# Properties predicted by machine learning for real and hypothetical materials (not simulated directly)

ML-DFT (r2SCAN) predicts that AlGaPdZn (Pmmm, #47) has a ρ_calc of 7.47 g/cm3.